## RbPbAsO4 in P21/m
ML-DFT-r2SCAN results
electronic permittivity: 3.19

## LaP3O9·3H2O in P-6
ML-DFT-HSE06 results
electronic permittivity: 2.44

## Ca3 Mg3 N10 Y6 in P2_1
ML-DFT-r2SCAN results
electronic permittivity by r2SCAN: 6.76

## Cu1 F4 K1 Rb1 in Cmcm
ML-DFT-HSE06 results
electronic permittivity: 2.20